Surrogate-model predictions

* alpha-Ge, complex of S at a Ge site and Te in place of one Ge atom: ML-predicted HSE06 (remark: shallow levels aren't counted) transition level above valence band (+2/0) 0.65 eV
* β-Ga2O3, Cr atom at an interstitial site paired with a Mn atom at an interstitial site: ML-predicted HSE06 binding energy (positive if they attract) (Cr_i(+2) + Mn_i(+1) → Cr_i–Mn_i(+3)) -0.25 eV